Estimates, from a fitted model

Columns: ML-estimated coefficient of thermal expansion [ppm/K]; ML-estimated modulus of compression [GPa]; ML-estimated Debye temperature [K]
SrSi2O5: 9.9 110 550
CeMoO4 (C2/c): 10.0 120 400
WIrFeN (No. 225): 7.6 350 350
V2SnO6F2: 9.8 38 350
TeCoNiCr (Fm-3m): 13.6 120 260
SnBaN2: 8.9 90 310
MgNb2C: 7.8 150 480
KZr2YO6: 7.4 150 560
KTiIO6: 17.7 52 340
Y9Sb5O5: 13.1 80 280
Ba5Yb8Zn4Se21: 13.8 50 210
Ti0.9Nb0.1: 9.9 100 320
Sc2Ca2CoO6: 11.2 140 540
Nb0.1904Hf0.7616B2: 6.1 260 720
NiCuFeCr: 14.2 150 400
CuMgGeO4: 7.6 130 540
CaCu3Ti3.77Fe0.23O12: 9.4 210 630
SiH4 (silane): 32.7 3.5 220
Li0.98Fe0.62Co0.38O2: 12.3 150 590
Ce2S7F2O17: 16.4 27 290
Pt0.64Rh0.36: 8.7 270 320
Mo0.69W0.31S0.57Se1.43: 8.4 52 260
SnW2O8: -6.0 71 310
GaTi4N3: 9.6 220 700